Estimates, from a fitted model

# ML-estimated band gap [eV]; ML-estimated highest optical phonon frequency [cm-1]; ML-estimated linear thermal expansion coefficient [10⁻⁶/K]
Tb3Si2S8Cl (space group C2/c), 2.93 590 11.6
BaAg2SiSe4, 1.79 410 14.6
MnGe0.94Si0.06N2, 2.70 830 5.1
Gd0.6Ce0.4CrO4, 1.54 860 6.9
K4GeTe2.8Se1.2, 1.75 260 30.1
CdSi0.03Sn0.97P2, 1.24 380 5.8
Li0.5Cu1.5ZnSnS4, 1.65 420 10.1
Eu3Sb4O9, 1.74 630 12.0
K8MgSeO8, 3.60 710 27.0
AsAuS4, 1.67 460 17.4
Li2CdPbSe4, 1.46 340 9.9
ordered SmAgTe0.5Se3.5, 1.11 220 14.7
RbIn3Ag2S6, 2.12 340 13.8
La0.71Sm0.29P3O9, 7.90 1300 9.6
Hg3PSe3.88S0.12Br, 2.24 450 23.6
KNdAg2S3 (space group Pnma, orthorhombic), 2.31 290 17.1
Yb0.2Dy3.8Mo4O11, 0.51 670 8.4
BBrO (space group P4/nmm, tetragonal), 6.33 1600 26.0
In32Rh6S21, 1.31 300 16.0
Ba2In2Se4.99Te0.01 (space group Pbca, orthorhombic), 2.15 240 11.9
In0.87Ga0.13AgSe2, 1.36 240 5.6
Ag0.9Na0.1F, 2.98 370 23.9
CsMgAsSe3, 1.93 330 24.1
SrSiP2, 1.94 510 9.7
Al0.99Ga0.01As, 2.23 370 4.4
K2O4Pt3, 1.55 630 20.7
GaSnAgSe3.8Pt0.2, 1.33 260 8.9
Mg0.94Cd0.06SiO3, 7.48 1000 7.8
ZrSnTe4 (space group Cmc21, orthorhombic), 0.43 220 13.2
ScRbSe2, 2.40 260 16.9
KO9Si3Ta, 5.70 1200 5.7
CsNd0.9Tm0.1O2, 4.23 490 13.3